These calculated values have been blurred a little, so none is exact

Formula & Symmetry & Case & Method & Remark & Result \\
\hline
diamond-cubic germanium & #227 & vacancy-assisted diffusion of substitutional C on Ge sites, neutral & approximate r2SCAN & The final single points moved r2SCAN's barrier by -0.16 eV, so it depends on the k-points, or on which electronic state a run finds; At the lowest form or the saddle a carrier is only weakly bound, and spreads over much of the supercell & 3D migration barrier 2.03 eV \\
monoclinic hafnium oxide & - & Al–La complex (AlHf–LaHf) & approximate HSE06 & the host may rearrange around Al_Hf–La_Hf(0) & binding energy of the complex for neutral pair from neutral constituents (isolated defects minus complex) 1.65 eV \\